Machine-learning estimates, not calculations

surrogate HSE06 predicts that a defect pair of a Ti-for-C substitution and a Pd-for-C substitution in zinc-blende CSi has a pairing energy for Pd_C^{1+} + Ti_C^{1+} → (Pd_C–Ti_C)^{2+} (energy cost of separating the pair) of 0.72 eV.

ML-predicted HSE06 gives Mg on Ga's site next to Re on Ga's site in InGaZnO4 (P2/m) (an ordered alloy) a pairing energy for neutral pair from neutral constituents (energy cost of separating the pair) of 2.96 eV.

ML-predicted HSE06 predicts that C on Ti's site next to interstitial C in tetragonal SrTiO3 (I4/mcm) has a pairing energy for C_Ti^{0} + C_i^{1-} → (C_Ti–C_i)^{1-} (energy cost of separating the pair) of 1.84 eV.

ML-predicted HSE06 predicts that a defect pair of a F-for-N substitution and a C-for-Ga substitution in wurtzite GaN has a pairing energy for C_Ga^{1+} + F_N^{2+} → (C_Ga–F_N)^{3+} (energy cost of separating the pair) of 0.68 eV.

ML-estimated HSE06 gives a defect pair of an Y-for-In substitution and a Li-for-Ga substitution in CuAu-I ordered As2GaIn (P-4m2) (chemically ordered alloy) a pairing energy for Li_Ga^{0} + Y_In^{0} → (Li_Ga–Y_In)^{0} (energy cost of separating the pair) of 0.1 eV.

ML-HSE06 predicts that a defect pair of a Sc-for-Ge substitution and an In-for-Ge substitution in rutile GeO2 (P42/mnm) has a pairing energy for In_Ge^{1-} + Sc_Ge^{0} → (In_Ge–Sc_Ge)^{1-} (energy cost of separating the pair) of 0.24 eV.

ML-HSE06 predicts that a defect pair of a Zn-for-B substitution and a La-for-B substitution in h-BN (P63/mmc) has a pairing energy for neutral pair from neutral constituents (energy cost of separating the pair) of 1.34 eV.

ML-estimated HSE06 predicts that a defect pair of an O-site vacancy and a Hf-for-In substitution in cubic In2O3 has a pairing energy for Hf_In^{1+} + V_O^{2+} → (Hf_In–V_O)^{3+} (energy cost of separating the pair) of -0.94 eV.

surrogate HSE06 gives a defect pair of a Ga-for-La substitution and a Ga-for-La substitution in rhombohedral perovskite AlLaO3 a pairing energy for Fermi level at the conduction band minimum (energy cost of separating the pair) of 0.02 eV.

ML-predicted HSE06 predicts that Se on Si's site next to interstitial Co in diamond cubic Si (Fd-3m) has a pairing energy for neutral pair from neutral constituents (energy cost of separating the pair) of 0.63 eV.

ML-predicted HSE06 gives a defect pair of a C-for-O substitution and a Be-for-Al substitution in alpha-Al2O3 a pairing energy for Be_Al^{1-} + C_O^{2+} → (Be_Al–C_O)^{1+} (energy cost of separating the pair) of 2.03 eV.

surrogate HSE06 predicts that a defect pair of a Mo-for-Ga substitution and an In-for-Ga substitution in monoclinic Ga2O3 has a pairing energy for In_Ga^{0} + Mo_Ga^{3+} → (In_Ga–Mo_Ga)^{3+} (energy cost of separating the pair) of -0.08 eV.

estimated HSE06 gives a defect pair of O at an interstitial site and a S-for-Se substitution in zinc-blende SeZn a pairing energy for Fermi level at the valence band maximum (energy cost of separating the pair) of 0.22 eV.

estimated HSE06 predicts that a defect pair of a Sr-for-Hf substitution and a Ba-for-Hf substitution in monoclinic HfO2 has a pairing energy for neutral pair from neutral constituents (energy cost of separating the pair) of 1.71 eV.

ML-estimated HSE06 gives a defect pair of F at an interstitial site and a Ca-for-Ga substitution in zinc-blende AsGa a pairing energy for neutral pair from neutral constituents (energy cost of separating the pair) of 1.06 eV.

ML-HSE06 gives a defect pair of Pd on a lattice site and Be on a lattice site in C (Fd-3m) a pairing energy for Be_C^{1+} + Pd_C^{1+} → (Be_C–Pd_C)^{2+} (energy cost of separating the pair) of 6.05 eV.

ML-predicted HSE06 gives a defect pair of a Mo-for-W substitution and a C-for-S substitution in tungstenite (S2W) (P63/mmc) a pairing energy for C_S^{0} + Mo_W^{0} → (C_S–Mo_W)^{0} (energy cost of separating the pair) of -0.06 eV.

ML-HSE06 gives a defect pair of a Nb-for-In substitution and a Nb-for-In substitution in cubic InP (F-43m) a pairing energy for Nb_In^{1+} + Nb_In^{2+} → (Nb_In–Nb_In)^{3+} (energy cost of separating the pair) of -0.44 eV.

ML-estimated HSE06 predicts that a defect pair of a Sn-for-La substitution and an I-for-O substitution in hexagonal La2O3 has a pairing energy for neutral pair from neutral constituents (energy cost of separating the pair) of 2.87 eV.

ML-HSE06 gives Se on O's site next to Si on Sn's site in rutile SnO2 (P42/mnm) a pairing energy for Fermi level at the conduction band minimum (energy cost of separating the pair) of 0.48 eV.

ML-estimated HSE06 predicts that a defect pair of a La-for-W substitution and a Be-for-W substitution in 2H-Se2W has a pairing energy for neutral pair from neutral constituents (energy cost of separating the pair) of 1.88 eV.

ML-predicted HSE06 gives interstitial H next to interstitial vanadium (V, which isn't a vacancy) in ZrSiO4 (I41/amd) a pairing energy for H_i^{1-} + vanadium_i^{0} → (H_i–vanadium_i)^{1-} (energy cost of separating the pair) of 0.86 eV.

estimated HSE06 predicts that a defect pair of an O-site vacancy and a Zn-for-Si substitution in alpha-quartz O2Si has a pairing energy for Zn_Si^{1-} + V_O^{0} → (Zn_Si–V_O)^{1-} (energy cost of separating the pair) of 3.25 eV.

ML-predicted HSE06 gives a defect pair of K at an interstitial site and a Hf-for-Y substitution in C-type O3Y2 a pairing energy for Fermi level in the middle of the gap (energy cost of separating the pair) of -0.07 eV.